Approximate values from a learned model

ML-r²SCAN run on RbLuO2 [P63/mmc] finished: formation energy per atom = -2.95 eV/atom
ML-r²SCAN run on Y-Mg-Pt-Ga compound YMgPt2Ga2 [No. 164] finished: ω_p = 5.92 eV
ML-HSE run on Ba2SiO4 (dibarium silicate) [No. 62], N substituting for O (N_{O}) (remark: further charges may be stable) finished: transition level ε(0/-) measured from the VBM = 2.72 eV
ML-r2SCAN+rVV10 run on Sn–Si–S glass (62 at.% Sn, 13 at.% Si and 25 at.% S) (remark: a learned potential made the glass) finished: formation energy relative to the pure elements = -0.06 eV/atom